Estimated by a model fitted to DFT

Calculations on Ga on Al's site next to Li on Al's site in alpha-Al2O3 (R-3c) with ML-predicted HSE06 (remark: shallow levels aren't counted) yield an ε(+1/+2) − E_v of 0.16 eV.
With estimated HSE06, we obtain for a defect pair of a tin-for-zirconium substitution and a vacancy on the zirconium sublattice in monoclinic zirconium(IV) oxide (P2_1/c) (remark: shallow levels aren't counted) an ε(-1/0) − E_v of 1.88 eV.
With ML-estimated HSE06, we obtain for a defect pair of an aluminum-for-cerium substitution and carbon in an interstitial position in fluorite ceric oxide (remark: shallow levels aren't counted) an ε(-3/-2) − E_v of 3.38 eV.
Calculations on Ga on Si's site next to Sn on Si's site in Si2N2O (Cmc21) with estimated HSE06 (remark: shallow levels aren't counted) yield an ε(-3/-1) − E_v of 5.49 eV.
Calculations on Lu on Si's site next to interstitial Na in alpha-quartz SiO2 (P3221) with surrogate HSE06 (remark: shallow levels aren't counted) yield an ε(0/+1) − E_v of 1.13 eV.
With ML-estimated HSE06, we obtain for a defect pair of an aluminum-for-hafnium substitution and nickel in an interstitial position in monoclinic hafnium(IV) oxide (remark: shallow levels aren't counted) an ε(-1/0) − E_v of 3.64 eV.
Calculations on a defect pair of a magnesium-for-beryllium substitution and lithium in an interstitial position in alpha-beryllium monoxide with ML-HSE06 (remark: shallow levels aren't counted) yield an ε(-3/-1) − E_v of 9.5 eV.
Calculations on C on Zr's site next to Ti on Hf's site in HfZrO4 (Pc) (an ordered alloy) with ML-HSE06 (remark: shallow levels aren't counted) yield an ε(-5/-3) − E_v of 5.06 eV.
With surrogate HSE06, we obtain for Li on Sn's site next to Zn on Sn's site in rutile SnO2 (P42/mnm) (remark: shallow levels aren't counted) an ε(-2/-1) − E_v of 1.67 eV.
Calculations on a defect pair of substitutional germanium and chromium in an interstitial position in cubic diamond (carbon) with ML-estimated HSE06 (remark: shallow levels aren't counted) yield an ε(-1/0) − E_v of 4.59 eV.
Calculations on a defect pair of a gallium-for-oxygen substitution and a lanthanum-for-strontium substitution in tetragonal strontium titanium trioxide with ML-predicted HSE06 (remark: shallow levels aren't counted) yield an ε(0/+1) − E_v of 2.42 eV.
With ML-predicted HSE06, we obtain for a defect pair of a lanthanum-for-gallium substitution and a tin-for-gallium substitution in InGaZnO4 (indium gallium zinc oxide) (P2/m) (ordered alloy phase) (remark: shallow levels aren't counted) an ε(+1/+2) − E_v of 0.07 eV.
With ML-predicted HSE06, we obtain for C on O's site next to Ti on Si's site in ZrSiO4 (I41/amd) (remark: shallow levels aren't counted) an ε(+1/+2) − E_v of 2.99 eV.
Calculations on a defect pair of a sodium-for-titanium substitution and a tungsten-for-titanium substitution in anatase titanium(IV) oxide with ML-HSE06 (remark: shallow levels aren't counted) yield an ε(-2/-1) − E_v of 3.56 eV.
Calculations on a defect pair of a molybdenum-for-calcium substitution and a phosphorus-for-fluorine substitution in fluorite calcium difluoride with surrogate HSE06 (remark: shallow levels aren't counted) yield an ε(+6/+8) − E_v of 1.69 eV.
Calculations on a defect pair of a boron-for-germanium substitution and a sulfur-for-silicon substitution in zinc-blende Si0.5Ge0.5 (ordered alloy phase) with surrogate HSE06 (remark: shallow levels aren't counted) yield an ε(-1/0) − E_v of 0.97 eV.
With ML-predicted HSE06, we obtain for a defect pair of a zirconium-for-scandium substitution and potassium in an interstitial position in cubic scandium sesquioxide (Ia-3) (remark: shallow levels aren't counted) an ε(0/+2) − E_v of 4.82 eV.
With ML-predicted HSE06, we obtain for a defect pair of a manganese-for-silicon substitution and a titanium-for-silicon substitution in beta-trisilicon tetranitride (remark: shallow levels aren't counted) an ε(-1/0) − E_v of 1.99 eV.
With ML-estimated HSE06, we obtain for a defect pair of an aluminum-for-tungsten substitution and a molybdenum-for-tungsten substitution in 2H-tungsten(IV) sulfide (remark: shallow levels aren't counted) an ε(-3/-2) − E_v of 1.03 eV.
Calculations on B on N's site next to P on B's site in h-BN (P63/mmc) with estimated HSE06 (remark: shallow levels aren't counted) yield an ε(0/+1) − E_v of 2.91 eV.
Calculations on a defect pair of an aluminum-for-carbon substitution and a sodium-for-carbon substitution in 4H-carborundum with ML-HSE06 (remark: shallow levels aren't counted) yield an ε(-3/-2) − E_v of 2.96 eV.
With ML-predicted HSE06, we obtain for a defect pair of a bromine-for-oxygen substitution and a sulfur-for-oxygen substitution in hexagonal germanium(IV) oxide (remark: shallow levels aren't counted) an ε(+1/+2) − E_v of 1.11 eV.
Calculations on a defect pair of a rhenium-for-magnesium substitution and a zirconium-for-magnesium substitution in MgO (magnesium monoxide) with ML-predicted HSE06 (remark: shallow levels aren't counted) yield an ε(0/+1) − E_v of 5.26 eV.
With ML-HSE06, we obtain for a defect pair of a tin-for-gallium substitution and the gallium self-interstitial in beta-gallium sesquioxide (C2/m) (remark: shallow levels aren't counted) an ε(0/+2) − E_v of 4.18 eV.